Surrogate-model predictions (not first-principles results)

We ran ML-r2SCAN+rVV10 on a-Si20C35H45 (2.225 g/cc) (remark: a learned potential made the glass) and found that its elastic modulus (E) is 151 GPa. When amorphous 29.9Y2O3·50.6CaO·19.5HfO2 is calculated with ML-r2SCAN+rVV10 (remark: a learned potential made the glass), the elastic modulus (E) is 97 GPa. When a-Si62As17Te14Se7 is calculated with ML-r2SCAN+rVV10 (remark: a learned potential made the glass), the elastic modulus (E) is 53 GPa. When amorphous 58.2Ta2O5·36.1BaO·5.7Nb2O5 is calculated with ML-r2SCAN+rVV10 (remark: a learned potential made the glass), the elastic modulus (E) is 72 GPa. When Ta64Ca36 metallic glass is calculated with ML-r2SCAN meta-GGA (remark: a learned potential made the glass; the modulus is about 15% above a fully relaxed glass's), the elastic modulus (E) is 46.1 GPa. When a-Sn29Te34S37 is calculated with ML-r2SCAN+rVV10 (remark: a learned potential made the glass), the elastic modulus (E) is 24.4 GPa. When amorphous 18.3Ta2O5·36.7BaO·32TiO2·13ZrO2 is calculated with ML-r2SCAN+rVV10 (remark: a learned potential made the glass), the elastic modulus (E) is 72 GPa. We ran ML-r2SCAN+rVV10 on amorphous 65.1HfO2·14.3Nb2O5·20.6ZrO2 (remark: a learned potential made the glass) and found that its elastic modulus (E) is 129 GPa.